Output of a DFT surrogate for materials that may not exist

ML-r²SCAN+U+rVV10 predicts that Al2TaBr8 in Pnnm has a DOS effective mass m*_DOS (holes) of 11.5 m₀.

ML-DFT-r2SCAN predicts that ScMn₄Zn₃ in C2/m has an elastic modulus c44 of 58.1 GPa.

ML-DFT-r2SCAN gives MgAgP in P63mc a conduction-band effective mass parallel to the ab plane of 0.143 m₀.

ML-r²SCAN+rVV10 predicts that PdInSe₂ in P4̄m2 has a F_vib including zero-point energy at 298 K of -51 meV/atom.

ML-HSE06+SOC predicts that Zn0.5625Cd0.4375S0.3125Se0.6875/MgSe0.9375Te0.0625 on MgSe0.9375Te0.0625(001) has an estimated band gap of the second layer of 3.24 eV.

ML-DFT-r2SCAN gives Ag₃SbCl₂F₆ in C2/m an estimated SOC-corrected minimum direct gap of 1.90 eV.

ML-r²SCAN shifted to the HSE06 gap predicts that Na₃ZnB₅O₁₀ in P2₁/c has an index of refraction n for 589 nm light of 1.55.

ML-DFT-r2SCAN gives La₂Y₄FePd₂₇PtAu₆ in C2 a Fermi velocity vF (rms) of 3.49 ×10⁵ m/s.

ML-r²SCAN+U gives MnGa2TiO6 in R3 a spacing between the uppermost valence band and the next one of like spin of 0.014 eV.

ML-DFT-r2SCAN predicts that Yb₂MnAgOs₂O₂ in P4̄m2 has an A^U of 0.65.

ML-r²SCAN+rVV10 shifted to the HSE06 gap predicts that Sc₃Au₃Bi₄ in I4̄3d has an optical absorption edge at 10 μm⁻¹ (direct transitions only) of 1.04 eV.

ML-DFT-r2SCAN predicts that Pd4Al2Ag in R-3m has an interband ε2 at 2 eV of 10.5.